# Surrogate-model predictions (not calculations)

With ML-r²SCAN, we obtain for Hf₂Ag₃Rh₃ (space group Pmmm) a (ρλ)_max (worst transport axis) of 60 ×10⁻¹⁶ Ω m². Calculations on Nd2Ni5Au5 (space group Pmmm) with ML-r²SCAN (remark: 4f moments left out) yield a FM stabilisation energy against the most favourable competing order of 0 meV per magnetic atom. With ML-r²SCAN, we obtain for HfMo₂Co₄P₄ (space group P6̄m2) a cohesive energy including spin-orbit coupling of 5.21 eV/atom. With ML-r²SCAN, we obtain for Mo₈Al₄C₃N (space group P3̄m1) an elastic modulus c12 of 130 GPa.